Neural-network predictions for real and hypothetical materials (not first-principles results).

Compound, Symmetry, Case, Functional, Result
Y2Ta2SbN3, Pnma, (101) surface, ML-r2SCAN, γ_surf 1.35 J/m2
ZnV3Ru4, P4/mmm, -, ML-r2SCAN, plasma frequency ωp 3.51 eV
BeCrHgSe, Pca21, -, ML-r²SCAN+rVV10, formation energy from the elements -0.20 eV/atom
Zr2AsSe, R3m, -, "ML-r²SCAN, from the Fermi surface", direction-averaged plasma frequency 4.21 eV
Mg2Si3CN4, Cmc21, -, "an ML model of a calculation of effective masses (r²SCAN on HSE06's structure, without spin-orbit coupling)", average effective mass of holes 1.83 m0
calcium gallate, Pna21, "neutral Ga-site vacancy, gallium chemical potential at its upper limit", ML-r2SCAN, E_form 8.60 eV
Co2InGa, P4/mmm, -, ML-r2SCAN, estimated VBM–CBM gap 0.00 eV
body-centered cubic niobium, -, isolated Ge impurity, ML-r2SCAN, impurity solution energy relative to its pure element -1.02 eV